Ga₄CuPtSc₂ [No. 38] by ML-r2SCAN => estimated E_gap 0.00 eV
WV₂BaO₆(101̄0) slab [No. 189], from the bulk band edges by ML-r2SCAN => ionization potential 3.41 eV
Cu7PtO2 [Fm-3m], (111) surface by ML-r2SCAN => surface energy σ 1.04 J/m²
β-Al₀.₇₅In₀.₅Ga₀.₇₅O₃/β-(AlₓIn₁₋ₓ)₂O₃ (x = 0.75) heterojunction, (010) orientation, at the in-plane lattice constant of β-AlIn₀.₂₅Ga₀.₇₅O₃ by an ML model of a dielectric-dependent hybrid + SOC (remark: this method failed a lab check) => CBO (β-Al₁.₅In₀.₅O₃ relative to β-Al₀.₇₅In₀.₅Ga₀.₇₅O₃) 0.90 eV